As₇MoN₈ (P-6m2) by ML-DFT (PBEsol) => estimated VBM–CBM gap 0.00 eV
Ni2PdSi (Pmmn) by ML-r2SCAN meta-GGA => estimated VBM–CBM gap 0.00 eV
CoRuSi₂ (Fd-3m) by ML-r2SCAN meta-GGA => estimated VBM–CBM gap 0.00 eV
MgP₂ (I4₁/a) by ML-r2SCAN meta-GGA => estimated VBM–CBM gap 1.46 eV